Estimated by a model fitted to DFT

GaP in F-43m, Ru(i) in charge state 0, zinc-blende by ML-predicted r2SCAN → energy barrier for diffusion (excluding formation) 0.98 eV
α-quartz SiO2, one N atom in an interstitial position in the first coordination shell of interstitial Li by surrogate HSE06 → binding energy associated with Li_i(+1) + N_i(0) → Li_i–N_i(+1) 0.41 eV
monoclinic HfO2, Fe-on-Hf substitution paired with a single Ti atom replacing Hf at nearest-neighbour distance by ML-HSE06 → complex binding energy for total charge +1 0.06 eV
YOF in R-3m, -1 state of interstitial N, rhombohedral by estimated r2SCAN → migration barrier 1.48 eV
wurtzite GaN, nearest-neighbour configuration of interstitial F and an interstitial Li atom by estimated HSE06 (remark: shallow levels aren't counted) → energy of the +2/0 transition above the valence band top 0.28 eV
w-AlN, O substituting for N paired with O on the N sublattice at nearest-neighbour distance by estimated HSE06 (remark: shallow levels aren't counted) → ε(0/-2) above the valence band maximum 5.57 eV
m-ZrO2, nearest-neighbor pair of interstitial fluorine and barium on the zirconium site by ML-predicted HSE06 → defect-pair binding energy for Ba_Zr(0) + F_i(-1) → Ba_Zr–F_i(-1) 1.86 eV
alpha-Al2O3 in R-3c, complex of Hf in place of one Al atom and interstitial Li by ML-predicted HSE06 → fixed-charge binding energy (q = +2) -0.34 eV
cubic BAs in F-43m, one Si atom in place of a host As atom paired with Nb at a site normally held by B at nearest-neighbour distance by ML-HSE06 → binding energy for all-neutral constituents 1.8 eV
bulk 2H-WS2, Sn occupying one W site paired with B at a site normally held by W at nearest-neighbour distance by ML-predicted HSE06 (remark: shallow levels aren't counted) → transition level above valence band (0/-1) 0.18 eV
bixbyite Sc2O3, interstitial Co in charge state +3 by ML-r2SCAN → diffusion barrier 2.14 eV
CdTe in F-43m, Si(i) with charge +4, zinc-blende by ML-r2SCAN → migration barrier 1.35 eV
tetragonal SrTiO3 in I4/mcm, O_Sr substitutional defect and Ca occupying one Ti site on neighbouring sites by surrogate HSE06 → neutral binding energy 2.65 eV
diamond cubic Si in Fd-3m, Bi_Si-Cu_i complex by ML-predicted HSE06 → complex binding energy for total charge +2 -0.39 eV
rock-salt MgO, N atom occupying an O site next to a Cl_i interstitial by ML-predicted HSE06 → fixed-charge binding energy (q = -2) -0.12 eV
4H-SiC, Fe at an interstitial site and one N atom in an interstitial position on neighbouring sites by ML-estimated HSE06 (remark: shallow levels aren't counted) → thermodynamic charge transition level (+2/+1) from the valence band 0.28 eV